Output of a DFT surrogate for possibly hypothetical materials (not simulated directly)

ML-HSE06 + SOC run on Al0.9375Ga0.0625As0.75P0.25/GaAs1−xPx (x = 0.6875) heterojunction, (110) orientation, at the in-plane lattice constant of Ge (remark: this method failed a lab check) finished: valence band offset of Al0.9375Ga0.0625As0.75P0.25 with respect to GaAs0.3125P0.6875 = -0.42 eV
ML-r²SCAN+rVV10 with HSE06 band edges run on Fm-3m NaH(100) on I-42d CuBS2(103) finished: valence band offset of NaH with respect to CuBS2 = 0.19 eV
ML-DFT-r2SCAN run on La2Co3PtPd4 (space group P-4m2), (112) surface finished: workfunction = 3.75 eV
ML-DFT-r2SCAN run on Ca3InGa (space group Cmcm) finished: estimated E_g = 0.00 eV
ML-DFT-r2SCAN run on trigonal Ba6HfMg7N10 (barium hafnium magnesium nitride) (space group No. 164), (10-12) surface plane, from the bulk band edges finished: valence band maximum below the vacuum level = 2.16 eV
ML-r²SCAN+rVV10 run on InSb2Te3 (space group P-3m1), neutral Te vacancy, Te-rich finished: formation energy E_f = 1.22 eV
ML-r²SCAN+U+rVV10 run on monoclinic CsGaBr4 (cesium gallium bromide) (space group No. 14) finished: effective hole mass = 5.3 m₀
ML-DFT-r2SCAN run on triclinic intermetallic Ir5Ni4Ga(001) surface (space group No. 2) finished: workfunction = 4.82 eV
ML-DFT-HSE06 run on orthorhombic CsF4OV(210) surface (space group No. 62), from the bulk band edges finished: valence band maximum below the vacuum level = 9.94 eV
ML-r²SCAN+rVV10 run on orthorhombic RbSb3 (rubidium antimonide) (space group No. 62), (001) surface plane finished: surface energy per unit area = 0.25 J m-2
ML-DD-RSH-CAM run on tetragonal Ge2HgP4Zn (space group No. 82), zinc vacancy (remark: further charges may be stable) finished: (0/+) thermodynamic transition level above the valence band edge = 0.34 eV
ML-DFT-HSE06 run on rhombohedral ordered CdTe0.25Se0.75 (space group No. 160), lithium dopant on a cadmium site (remark: further charges may be stable) finished: (-/0) thermodynamic transition level above the valence band edge = 0.06 eV
ML-DFT-r2SCAN run on tetragonal intermetallic CaMg8Cu4 (space group No. 139) finished: incompressibility = 54 GPa
ML-r²SCAN with HSE06 band edges run on orthorhombic ThO2 (thorium oxide) (space group No. 29), thorium interstitial, in the growth that favours it most (remark: further charges may be stable) finished: defect formation enthalpy with the Fermi energy at midgap = 2.74 eV
ML-r²SCAN+rVV10 run on monoclinic intermetallic In5Sn2Bi4 (space group No. 10) finished: estimated E_g = 0.00 eV
ML-DFT-r2SCAN run on tetragonal Li2InAlTe4 (lithium indium aluminum telluride) (space group No. 82), (100) surface plane finished: surface energy per unit area = 0.46 J m-2
ML-DFT-r2SCAN run on tetragonal CaRuSb (calcium ruthenium antimonide) (space group No. 131) finished: modulus of rigidity = 39.4 GPa
ML-DFT-r2SCAN run on Rb3Cr(O2)4 (space group I-42m), at 300 K finished: isotope-pure lattice thermal conductivity (LTC) = 0.81 W/m·K
ML-r²SCAN+rVV10 run on Ru2Si(010)/tetragonal ZrO2(001), lattice match 2 (remark: this method failed a lab check) finished: work of interfacial separation = 1.48 J m-2
ML-r²SCAN with HSE06 band edges run on tetragonal C4Cs6Ge5Sn5 (space group No. 120), nitrogen dopant on a germanium site, in the growth that favours it most (remark: further charges may be stable) finished: defect formation enthalpy with the Fermi energy at midgap = 2.87 eV
ML-DFT-r2SCAN run on trigonal CaZn3O4 (calcium zinc oxide) (space group No. 156), (11-20) surface plane finished: surface energy per unit area = 0.82 J m-2
ML-DFT-r2SCAN run on La5Pt2B6 (space group R-3m) finished: ħω_p = 2.48 eV
ML-r²SCAN+U run on tetragonal O6SiSr2Ti (space group No. 123) finished: modulus of rigidity = 143 GPa
ML-DFT-r2SCAN run on HfGe/H-terminated diamond(111) Schottky junction finished: areal energy density of the interface = 0.54 J m-2
ML-DFT-r2SCAN run on tetragonal Gd2Pb2O7 (gadolinium lead oxide) (space group No. 92) finished: effective hole mass = 6.0 m₀
ML-r²SCAN+rVV10 with HSE06 band edges run on Mg2Sn(110) contacted by Sc5Ge3(0001), lattice match 2 (remark: this method failed a lab check) finished: Schottky barrier to the conduction band = 0.09 eV
ML-r²SCAN+rVV10 with HSE06 band edges run on phosphorene monolayer supported on NiTe2 (remark: this method failed a lab check) finished: Schottky barrier to the conduction band = 0.72 eV
ML-r²SCAN+rVV10 run on monoclinic CaZn15S16 (calcium zinc sulfide) (space group No. 6) finished: isotopically pure average lattice thermal conductivity at room temperature (r2SCAN, BTE) = 11.3 W/m·K
ML-r²SCAN+rVV10 with HSE06 band edges run on BaCu2O2(101)/SrMg2As2(0001) finished: valence band offset of BaCu2O2 with respect to SrMg2As2 = -1.32 eV
ML-r²SCAN+rVV10 run on Ni(001) bonded to VSi-terminated A15-structured V3Si(001) (remark: this method failed a lab check) finished: work of separation (WoS) = 4.93 J m-2
ML-r²SCAN+rVV10 with HSE06 band edges run on 4H SiC(10-10)/SrTiO3(100), lattice match 2 finished: valence band offset of SiC with respect to SrTiO3 = 1.65 eV
ML-r²SCAN with hybrid band edges run on amorphous Hf0.8B0.2O1.9 on GaN (remark: a learned potential made the glass; this method failed a lab check) finished: conduction band offset of Hf0.8B0.2O1.9 with respect to GaN = 2.20 eV